# Neural-network predictions for materials that may not exist

We ran ML-hybrid DFT (HSE06) on Mg_i in MgNaPO4 (P2_1/c, #14) (remark: further charges may be stable) and found that its E(0/+) - E_VBM is 5.53 eV.

We ran ML-r²SCAN+rVV10 on C8H5ClN2O2 (P21) and found that its m_e* is 7.0 m_0.

We ran ML-hybrid DFT (HSE06) on Tm_Ca in CaAlO4B (Ccc2, #37) (remark: further charges may be stable; 4f levels left out) and found that its E(0/+) - E_VBM is 6.06 eV.

When a (11-21) slab of Pd6La2P3 (P-62m, #189) is calculated with ML-DFT (r2SCAN), the adsorption energy E_ads of H at the r2SCAN level is -0.51 eV.

When Hf3CrCo8 (R3m) is calculated with ML-DFT (r2SCAN), the plasma energy ħω_p is 2.59 eV.

We ran ML-r²SCAN+rVV10 on a (11-20) slab of AgAc3SiSe7 (P6_3, #173) and found that its ionization potential (IP) is 4.44 eV.

When Rb2CdBr2Cl2 (I4/mmm) is calculated with ML-r²SCAN+rVV10, the effective mass (holes) is 2.50 m_0.

We ran ML-DFT (r2SCAN) on (CaO)0.74(MgO)0.17(HfO2)0.09 glass (remark: a learned potential made the glass) and found that its ε(0) is 14.1.

When interstitial K in KGdS2 (R-3m) is calculated with ML-DD-RSH-CAM (remark: further charges may be stable), the E(0/+) - E_VBM is 3.94 eV.

When Co6GaO8Rb (Fm-3m, #225) is calculated with ML-DFT (r2SCAN), the predicted band gap E_g is 0.81 eV.

We ran ML-r²SCAN+rVV10 on Be4Al3Sb2Te3As3 (P1) and found that its average linear thermal expansion coefficient at room temperature is 6.1 ×10⁻⁶ K⁻¹.

We ran ML-r²SCAN with HSE06's shift on Ga15Sb9Te76 glass (at.%) (remark: a learned potential made the glass; this method failed a lab check) and found that its predicted Tauc gap energy E_T is 0.64 eV.

When a Zn(0001)/NaCl(001) (rock salt structure) stack is calculated with ML-r²SCAN+rVV10 with HSE06 band edges, the electron barrier height is 3.07 eV.

We ran ML-r²SCAN+U and PBEsol+U on Cu10SrO6 (C222, #21) and found that its static k value is 10.0.

When the (110) surface of YPtBC (P4/nmm) is calculated with ML-DFT (r2SCAN), the work function φ is 3.72 eV.

We ran ML-r²SCAN+rVV10 on Bi3AsSe3 (P2_1/m, #11) and found that its effective mass (holes) is 0.232 m_0.

When GeO0.839N0.774 glass is calculated with ML-r²SCAN+rVV10 (remark: a learned potential made the glass), the formation energy per atom is -0.95 eV atom⁻¹.

When an In(101)/WSi2(110) (molybdenum disilicide structure) stack is calculated with ML-r²SCAN+rVV10 (remark: this method failed a lab check), the reversible work per unit area to separate the interface into two free surfaces is 1.82 J/m2.

We ran ML-DFT (r2SCAN) on Ce7Y2In14Ge2Bi8 (I4/mmm, #139) and found that its predicted band gap E_g is 0.00 eV.

We ran ML-r²SCAN+rVV10 on MgSnAs2 (Pa-3) and found that its bulk modulus K is 55 GPa.

When InGeF6 (P-1, #2) is calculated with ML-r²SCAN+U, with HSE06's ε∞, the static k value is 7.6.

When the monoclinic PbTi3O7(100)/cubic ZnTe(110) interface is calculated with ML-r²SCAN+rVV10 with HSE06 band edges, the VBO (PbTi3O7 − ZnTe) is -1.50 eV.

When the junction between Si1−xGex (x = 0.5) and Si1−xGex (x = 0.8125), strained to Si0.5Ge0.5 (110) is calculated with ML-HSE06+SOC (remark: this method failed a lab check), the VBO (Si0.5Ge0.5 − Si0.1875Ge0.8125) is -0.33 eV.

When AgNiMnMgS6 (P2/m, #10) is calculated with ML-DFT (r2SCAN), the plasma energy ħω_p is 1.68 eV.